Estimates, from a fitted model

Columns: ML-estimated Young's modulus [GPa]; ML-estimated Debye θ [K]
Ti0.65Ta0.11V0.24C0.9Si0.1: 411 732
S2.8Ni2Sn0.2 (P42/mnm, tetragonal): 105 366
P5Sr12: 31.5 200
Li10Mg17 (Imm2, orthorhombic): 36.3 404
CeO4: 88 332
TiNb4CCl4: 102 297
Ti3Al1.04Ga0.06O1.8: 226 581
TmAl9Ni2: 160 465